Formula & Space group & System & Functional & Remark & Result \\
\hline
zinc aluminate (ZnAl$_2$O$_4$) & Fd-3m & F replacing O, in the growth regime where the defect forms most readily & ML-r²SCAN with HSE06 band edges & further charges may be stable & formation energy with Fermi level in mid gap 0.19 eV \\
amorphous Ta$_2$S$_5$/4H-SiC & - & - & ML-r²SCAN with hybrid band edges & a learned potential made the glass; this method failed a lab check & electron barrier 0.39 eV \\
ML PbI$_2$ on a 1T-TaSe$_2$ electrode & - & - & ML-r²SCAN+rVV10 with HSE06 band edges & this method failed a lab check & electron barrier 0.73 eV \\
AuGa on top of 6H-SiC(0001) & - & - & ML-r²SCAN with HSE06 band edges & this method failed a lab check & electron barrier 1.25 eV \\
MgCd3Te4 & I-42m & Mg vacancy, in the growth that favours it most & ML-r²SCAN+rVV10 with HSE06 band edges & further charges may be stable & formation energy with Fermi level in mid gap 1.27 eV \\
Tl4Bi & R-3m & - & ML-DFT (r2SCAN) & - & plasma frequency 6.53 eV \\
amorphous (Ta$_2$O$_5$)$_{0.274}$(TiO$_2$)$_{0.395}$(HfO$_2$)$_{0.331}$ & - & - & ML-r²SCAN with HSE06's shift & a learned potential made the glass; this method failed a lab check & predicted Tauc gap 4.35 eV \\
Rb2La3CeAg2Pb4S12 & P2/m & - & ML-r²SCAN+rVV10 & - & mean electron mass 1.57 electron masses \\